Machine-learning estimates, not calculations

{"compound": "monoclinic HfO2", "system": "Na at the Hf position next to Ti at the Hf position", "method": "estimated HSE06", "remark": "shallow levels aren't counted", "(3-/4-) charge transition level above the VBM [eV]": 4.68}
{"compound": "zircon-type ZrSiO4", "space_group": "I4_1/amd", "system": "diffusion of interstitial Ge, q = +4", "method": "ML-estimated r2SCAN", "migration barrier [eV]": 1.23}